Approximate values: calculated results with some random noise added.

What does approximate HSE06 give for the (2+/0) thermodynamic transition level below the conduction band edge of P on C's site next to interstitial H in 4H-SiC (P63mc)? about 1.54 eV.
The table lists the approximate r2SCAN+rVV10 with HSE06 band edges Schottky barrier Φ_p for V2GaC (10-10) [P6_3/mmc] deposited on ScNiSb (110) [F-43m] (remark: this method failed a lab check: a barrier's change between two metals on one substrate) as about 0.13 eV.
For Ru (10-15) GB (form 2) + tight-site vacancy, we find the approximate r2SCAN segregation energy per point defect to be -1.5 eV.
In the approximate HSE06 description of the In-La pair (In_Hf–La_Hf) in monoclinic HfO2 (P2_1/c) (remark: the host may rearrange around In_Hf–La_Hf(0)), the binding energy (energy released on pairing) for neutral defects is 1.3 eV.
In approximate HSE06, the (0/1−) thermodynamic transition level below the conduction band edge associated with the S-H pair (S_C–H_i) in C (Fd-3m) is -0.49 eV.
Q: What is the approximate r2SCAN+rVV10 unrelaxed separation energy per unit area for the As (0001)–ML h-BN interface? A: 0.90 J m-2.
For the work of interfacial separation for a film of Cu2ZnSnSe4 (100) [I-4] on AlGaAs2 (001) [P-4m2] [zincblende (100)], the approximate r2SCAN+rVV10 value is about 0.6 J m-2.
For the Ge-Zr pair (Ge_Al–Zr_Al) in aluminum nitride AlN, the relative energy of the most stable configuration found at 4.37 Å separation (q = +2, closest pair set to zero) expected from approximate r2SCAN is 0.0 eV.
This section concerns Zn_Al, Zn_Ga or Zn_In at the In0.5Al0.5P/In0.5Ga0.5P(001) interface (incorporated dose: 1.55x10^14 at/cm2), whose energy for Ga-site substitution in the second In0.5Ga0.5P atomic layer with respect to the main interfacial site in approximate r2SCAN is 0.04 eV.
Using approximate HSE06, we find that the binding energy (energy released on pairing) for neutral defects for the Si-vacancy pair (Si_Hf–V_Zr) in hafnium zirconium oxide HfZrO4 (Pc, ordered alloy) (remark: Si_Hf–v_Zr(0) can rearrange into a lower defect; the host may rearrange around Si_Hf–v_Zr(0); Si_Hf–v_Zr can rearrange into a lower defect; v_Zr(0) can rearrange into a lower defect; the host may rearrange around v_Zr(0); v_Zr can rearrange into a lower defect) is about 0.7 eV.
Note on Hf on Si's site in beta-Si3N4 (P63/m): (0/1−) thermodynamic transition level below the conduction band edge with approximate HSE06 is 1.07 eV.
For the As-for-Si substitution at plane 2, site 1 (4-fold coordinated by Si) in a-Co0.50Si0.50-on-Si contact sample 2, the electron barrier height shift at the approximate r2SCAN (VASP, relaxed) level of theory is about -0.23 eV.
For vacancy-assisted diffusion of substitutional Hf on La sites in lanthanum oxide La2O3 (P-3m1, hexagonal, -2 charge state), the barrier to migration along the (0 0 1) plane at the approximate HSE06 level of theory is 1.63 eV.
For Ni (111) [Fm-3m] deposited on In4Se3 (010) [Pnnm] (remark: this method failed a lab check: a barrier's change between two metals on one substrate), approximate r2SCAN+rVV10 with HSE06 band edges gives the Schottky barrier Φ_n as 0.45 eV.
Approximate r2SCAN energy of segregation to the interface from within GaN for Mn in place of Al or Ga at the interface of AlN on GaN(0001) (2.85×10¹⁴ per cm²) (remark: a nearly equal site gives another shift): about -0.01 eV.
We report the approximate r2SCAN with HSE06 band edges Schottky barrier Φ_n for the Er3Si5–Si (001) interface, with segregated Mo (remark: this method failed its lab check; 4f levels left out) as 0.56 eV.
